Surrogate-model predictions

Vacancy-mediated Ba diffusion on the Ge sublattice in diamond-cubic Ge (net charge -4) was studied in ML-HSE06, where its migration barrier equals 2.33 eV.

Within ML-estimated HSE06, the Mo–vacancy complex ($\mathrm{Mo_{Ga}}$–$\mathrm{V_{Ga}}$) in beta-Ga$_2$O$_3$ (remark: shallow levels aren't counted) is found to have a transition level below conduction band (+2/+1) of 3.23 eV.

Within ML-HSE06, the Cu–Sc complex ($\mathrm{Cu_{Zr}}$–$\mathrm{Sc_{Zr}}$) in monoclinic ZrO$_2$ in P2$_1$/c, No. 14 is found to have a binding energy (positive if they attract) (Cu_Zr(-3) + Sc_Zr(-1) → Cu_Zr–Sc_Zr(-4)) of -0.37 eV.

The Be–P complex ($\mathrm{Be_{C}}$–$\mathrm{P_{C}}$) in 4H-SiC was studied in estimated HSE06, where its binding energy (positive if they attract) (Be_C(-1) + P_C(+1) → Be_C–P_C(0)) equals 0.69 eV.

Within ML-estimated HSE06, the Te–H complex ($\mathrm{Te_{O}}$–$\mathrm{H_{i}}$) in α-Al$_2$O$_3$ is found to have a binding energy (positive if they attract) (between neutral defects) of 0.2 eV.

Within surrogate HSE06, the S–Sc complex ($\mathrm{S_{O}}$–$\mathrm{Sc_{Zn}}$) in zincite (ZnO) is found to have a binding energy (positive if they attract) (Fermi level at the valence band's top) of -0.38 eV.

In on Si's site next to interstitial Mn in diamond cubic Si in Fd-3m was studied in ML-HSE06, where its binding energy (positive if they attract) (In_Si(-1) + Mn_i(+1) → In_Si–Mn_i(0)) equals 0.71 eV.

The Ca–H complex ($\mathrm{Ca_{Sc}}$–$\mathrm{H_{i}}$) in cubic Sc$_2$O$_3$ was studied in ML-estimated HSE06 (remark: shallow levels aren't counted), where its transition level above valence band (0/-2) equals 4.1 eV.

The F–N complex ($\mathrm{F_{i}}$–$\mathrm{N_{i}}$) in monoclinic HfO$_2$ was studied in ML-estimated HSE06, where its binding energy (positive if they attract) (F_i(-1) + N_i(+1) → F_i–N_i(0)) equals 1.02 eV.

Vacancy-mediated Sn diffusion on the Ga sublattice in zinc blende GaSb (net charge 0) was studied in surrogate r²SCAN, where its migration barrier equals 1.68 eV.

The Mn–Ni complex ($\mathrm{Mn_{Al}}$–$\mathrm{Ni_{i}}$) in 2H-AlN was studied in ML-predicted HSE06 (remark: shallow levels aren't counted), where its transition level above valence band (0/-1) equals 3.41 eV.

The B–Sr complex ($\mathrm{B_{Si}}$–$\mathrm{Sr_{Si}}$) in alpha-quartz SiO$_2$ was studied in surrogate HSE06, where its binding energy (positive if they attract) (B_Si(-1) + Sr_Si(-1) → B_Si–Sr_Si(-2)) equals 0.68 eV.

Interstitial Na next to interstitial O in HfZrO4 in Pc (an ordered alloy) was studied in ML-predicted HSE06 (remark: shallow levels aren't counted), where its transition level below conduction band (+2/+1) equals 4.96 eV.

The Si–F complex ($\mathrm{Si_{Al}}$–$\mathrm{F_{i}}$) in zinc blende AlAs in F$\bar{4}$3m, No. 216 was studied in estimated HSE06, where its binding energy (positive if they attract) (between neutral defects) equals 2.37 eV.

Vacancy-mediated Sn diffusion on the Si sublattice in fluorite-type NiSi$_2$ was studied in ML-r²SCAN, where its migration barrier equals 2.08 eV.

F migration by the vacancy mechanism in GaP in F-43m (zinc-blende, on P's site, paired with a vacancy of P, charge +1) was studied in ML-predicted r²SCAN, where its migration barrier equals 2.62 eV.